Estimated by a model fitted to DFT

When P213 RhSi(111) on R-3m Sb2Te2Se(0001) is calculated with estimated r²SCAN+rVV10 (remark: this method failed a lab check: work of separation), the W_sep is 1.2 J m⁻².

When LiGa(111) [Fd3̄m]/NiS(022̄1) [R3m] is calculated with estimated r²SCAN+rVV10, the W_sep is 1.54 J m⁻².

We ran estimated r²SCAN+rVV10 on P-3m1 ZrTe2(0001) on P63/mmc Be(0001) and found that its W_sep is 0.39 J m⁻².

We ran estimated r²SCAN+rVV10 on Cu(111) on LaAlO3(10−14) (rhombohedral perovskite structure) (remark: this method failed a lab check: a work of adhesion's change between two substrates) and found that its W_sep is 1.06 J m⁻².

When MnF₂(100) [P4₂/mnm]/SiO₂(101̄1) [P3₂21] is calculated with estimated r²SCAN+rVV10, the W_sep is 1.76 J m⁻².

When P6/mmm YGa2(0001) on P63mc CdSe(0001)A is calculated with estimated r²SCAN+rVV10 (remark: this method failed a lab check: work of separation), the W_sep is 2.14 J m⁻².

When Cu₂ZnSnS₄(100) [I4̄]/V₂MoO₈(010) [Cmm2] is calculated with estimated r²SCAN+rVV10, the W_sep is 0.49 J m⁻².

We ran estimated r²SCAN+rVV10 on Nb₄AlC₃(0001) [P6₃/mmc]/AlTi₄N₃(0001) [P6₃/mmc] and found that its W_sep is 4.82 J m⁻².

We ran estimated r²SCAN+rVV10 on Co₂Si(001) [Pnma]/MnS(100) [Fm3̄m] (remark: this method failed a lab check: work of separation) and found that its W_sep is 1.63 J m⁻².

When SrCaSn(100) [Pnma]/Sr₂TiO₄(001) [I4/mmm] is calculated with estimated r²SCAN+rVV10, the W_sep is 0.68 J m⁻².

We ran estimated r²SCAN+rVV10 on SnSe₂(0001) [P3̄m1]/BaZnO₂(101̄0) [P3₁21] and found that its W_sep is 0.38 J m⁻².

We ran estimated r²SCAN+rVV10 on Ta₂Si(211) [I4/mcm]/Pt₂Si(101) [I4/mmm] and found that its W_sep is 3.53 J m⁻².

When C(111) [Fd3̄m]/TlBiTe₂(0001) [R3̄m] is calculated with estimated r²SCAN+rVV10, the W_sep is 0.89 J m⁻².

We ran estimated r²SCAN+rVV10 on Ta₃AlC₂(0001) [P6₃/mmc]/GaS(0001) [P6₃/mmc] (remark: this method failed a lab check: work of separation) and found that its W_sep is 1.54 J m⁻².

When Cmcm Hf3AlN(021) on R-3m CaCN2(01-12) is calculated with estimated r²SCAN+rVV10 (remark: this method failed a lab check: work of separation), the W_sep is 1.05 J m⁻².

When Hf(101̄0) [P6₃/mmc]/Rh(100) [Fm3̄m] is calculated with estimated r²SCAN+rVV10, the W_sep is 6.11 J m⁻².